Estimated by a model fitted to DFT

Formula & Case & Method & Result \\
\hline
rhombohedral LaAlO3 & complex of an I atom occupying an O site and a Zr atom occupying an Al site & ML-predicted HSE06 & defect-pair binding energy for I_O(+1) + Zr_Al(+1) + e⁻ → I_O–Zr_Al(+1) 0.02 eV \\
4H-SiC & substitutional Mg on the Si site next to Se occupying one Si site & ML-HSE06 & energy lowering upon pairing, Mg_Si(-2) + Se_Si(+2) → Mg_Si–Se_Si(0) 2 eV \\